Compound & Space group & Method & Elastic tensor component C$_{66}$ [GPa] \\
\hline
Zn$_{5}$Hf$_{4}$Fe & P4/mmm & ML-r2SCAN meta-GGA & 90.3 \\
Mg3Zn8Fe51Ni4Hg12 & P4/m & ML-r2SCAN meta-GGA & 51.6 \\
MnF$_{4}$ & Cmmm & ML-r2SCAN+rVV10 & 23.3 \\
BaFe2B2 & I4/mmm & ML-r2SCAN meta-GGA & 80.9 \\
MgRh4La6 & I-42m & ML-r2SCAN meta-GGA & 14.1 \\
IrLi$_{2}$K$_{2}$O$_{4}$ & P2$_{1}$/c & ML-r2SCAN meta-GGA & 26.2 \\
Fr2Cs4I9 & C2 & ML-r2SCAN+rVV10 and r2SCAN & 3.4 \\
Sr3PdB24 & Cmmm & ML-r2SCAN meta-GGA & 115.0 \\
GaSc$_{3}$O & Cmcm & ML-r2SCAN meta-GGA & 89.8 \\
C$_{6}$H$_{15}$ClP$_{2}$Se & P$\bar{1}$ & ML-r2SCAN+rVV10 & 5.7 \\
Re$_{3}$W$_{2}$Ti$_{3}$ & Immm & ML-r2SCAN meta-GGA & 111.2 \\
Nb$_{2}$Ni$_{2}$Zr$_{2}$HfAs$_{4}$ & Pm & ML-r2SCAN meta-GGA & 99.1 \\
CoP & Pnma & ML-r2SCAN meta-GGA & 125.1 \\
B-type Gd$_{2}$Si$_{2}$O$_{7}$ & - & ML-r2SCAN meta-GGA & 56.7 \\
Ca8Zr2Zn & C2/m & ML-r2SCAN meta-GGA & 16.1 \\
W$_{3}$PdIr$_{9}$Sn$_{2}$ & P1 & ML-r2SCAN meta-GGA & 141.2 \\